Surrogate-model predictions for possibly hypothetical materials (not simulated directly).

[ML-r²SCAN with HSE06 band edges] Cd5OS4 [I-4m2], thulium replacing cadmium (remark: further charges may be stable; 4f levels left out): (+/0) donor level above the valence band = 1.72 eV
[ML-r²SCAN+rVV10 with HSE06 band edges] BaCaZnSe3 [Cmcm], Se on Ca's site (remark: further charges may be stable): (+/0) donor level above the valence band = 0.58 eV
[ML-r²SCAN with HSE06 band edges] CaY2S4 [Pnma], hafnium replacing yttrium (remark: further charges may be stable): (+/0) donor level above the valence band = 2.43 eV
[ML-HSE] Tl2NiF6 [F-43m], interstitial F (remark: further charges may be stable): (+/0) donor level above the valence band = 0.67 eV